Machine-learning estimates, not calculations

When an orthorhombic Ir2Si(001)/orthorhombic Cs2S3(110) junction is calculated with surrogate r2SCAN+rVV10 (remark: this method failed a lab check: work of separation), the work of separation is 0.86 J/m². We ran surrogate r2SCAN+rVV10 on a cubic CoGa(110)/β′-NbRu(101) junction and found that its work of separation is 4.24 J/m². When a trigonal Sc2C(0001)/monoclinic AlGa3N4(010) [wurtzite (11-20)] junction is calculated with surrogate r2SCAN+rVV10 (remark: this method failed a lab check: work of separation), the work of separation is 3.08 J/m². We ran surrogate r2SCAN+rVV10 on a cubic ZrIr3(110)/α-MoGe2(001) junction and found that its work of separation is 4.69 J/m². We ran surrogate r2SCAN+rVV10 on Ag(001) on B-ended VB2(0001) (aluminium diboride structure) (remark: this method has passed no lab check, and failed one on pairs that react) and found that its work of separation is 2.41 J/m². We ran surrogate r2SCAN+rVV10 on F-43m ZrCoBi(100) on Fm-3m MgO(100) and found that its work of separation is 1.02 J/m². When a hexagonal NbN(10-11)/hexagonal Nb2AlC(0001) junction is calculated with surrogate r2SCAN+rVV10, the work of separation is 4.53 J/m². We ran surrogate r2SCAN+rVV10 on a cubic TiW(110) [bcc (110)]/hexagonal Mg(10-10) junction and found that its work of separation is 2.33 J/m². We ran surrogate r2SCAN+rVV10 on a cubic SrO(100)/cubic ZnS(100) junction and found that its work of separation is 1.16 J/m². We ran surrogate r2SCAN+rVV10 on a L12 NbRh3(110)/orthorhombic Sb2Se3(101) junction (remark: this method failed a lab check: work of separation) and found that its work of separation is 2.61 J/m². When Re(0001) on NbC(110) (rock salt structure) is calculated with surrogate r2SCAN+rVV10 (remark: this method has passed no lab check, and failed one on pairs that react), the work of separation is 5.27 J/m². We ran surrogate r2SCAN+rVV10 on a cubic V3Si(110)/fcc Al(100) junction and found that its work of separation is 4.1 J/m². When an antiperovskite Sr3BiN(110)/rhombohedral GeTe(11-20) junction is calculated with surrogate r2SCAN+rVV10, the work of separation is 0.98 J/m². We ran surrogate r2SCAN+rVV10 on R-3m RbYS2(0001) on Fm-3m SrF2(111) and found that its work of separation is 0.16 J/m². When a fcc Co(111)/L12 HfIr3(100) junction is calculated with surrogate r2SCAN+rVV10, the work of separation is 4.83 J/m². When a hexagonal Tc(10-11)/fcc Pt(110) junction is calculated with surrogate r2SCAN+rVV10, the work of separation is 5.24 J/m². We ran surrogate r2SCAN+rVV10 on a hexagonal Ta2GaC(0001)/monoclinic TaTe2(20-1) junction and found that its work of separation is 1.79 J/m². When Pm-3m YbIn(111) on P-3c1 Mg4Nb2O9(0001) is calculated with surrogate r2SCAN+rVV10 (remark: this method failed a lab check: work of separation), the work of separation is 1.84 J/m². We ran surrogate r2SCAN+rVV10 on a cubic YPt3(100)/α-Pt2Si(112) junction and found that its work of separation is 3.41 J/m². We ran surrogate r2SCAN+rVV10 on Fm-3m ScSe(100) on P21/c Bi2O3(10-1) (remark: this method failed a lab check: work of separation) and found that its work of separation is 0.81 J/m². When a tetragonal Nb5Te4(110)/hexagonal MgTe(10-10) junction is calculated with surrogate r2SCAN+rVV10 (remark: this method failed a lab check: work of separation), the work of separation is 0.59 J/m². We ran surrogate r2SCAN+rVV10 on a cubic RbBr(100)/tetragonal LiOH(001) junction and found that its work of separation is 0.28 J/m². We ran surrogate r2SCAN+rVV10 on a film of Al(001) on Ti-terminated Ti2AlC(0001) (remark: this method has passed no lab check, and failed one on pairs that react) and found that its work of separation is 4.08 J/m². We ran surrogate r2SCAN+rVV10 on a cubic LaRh2(110)/fcc Pt(110) junction and found that its work of separation is 4.87 J/m². When a monoclinic Co2Al9(001)/tetragonal Ba3TiS5(001) junction is calculated with surrogate r2SCAN+rVV10 (remark: this method failed a lab check: work of separation), the work of separation is 1.03 J/m². We ran surrogate r2SCAN+rVV10 on Pb(111) on N-ended Ti3AlN(111) (antiperovskite structure) (remark: this method has passed no lab check, and failed one on pairs that react) and found that its work of separation is 1.26 J/m². We ran surrogate r2SCAN+rVV10 on a bcc Cs(111)/hexagonal Li3P(0001) junction (remark: this method failed a lab check: work of separation) and found that its work of separation is 0.27 J/m². We ran surrogate r2SCAN+rVV10 on a fcc Au(111)/tetragonal InGaSb2(100) [zincblende (110)] junction (remark: this method failed a lab check: work of separation) and found that its work of separation is 1.32 J/m². We ran surrogate r2SCAN+rVV10 on Ccce AuSn4(010) on Pm-3m TiRe(100) and found that its work of separation is 2.95 J/m². We ran surrogate r2SCAN+rVV10 on a hexagonal Co(10-11)/orthorhombic Pt2Ge3(100) junction and found that its work of separation is 3.26 J/m². We ran surrogate r2SCAN+rVV10 on P21/c Co2Al9(101) on P21/m V2O5(001) (remark: this method failed a lab check: work of separation) and found that its work of separation is 2.84 J/m². When a cubic C(110)/tetragonal Pr2O2Te(103) junction is calculated with surrogate r2SCAN+rVV10, the work of separation is 1.41 J/m².